A fitted model's guesses for materials that may not exist (not first-principles results)

* Li2Hf2IrPtAlSn (space group I212121), (101) surface: an ML model of the study of adsorption in HSE06 (starting from r2SCAN's structures) ΔE_O* (HSE06) -2.2 eV
* tetragonal Fe2CoPt9(1 0 0) surface (space group P4/mmm): ML-RPBE RPBE Ead(CO) -1.4 eV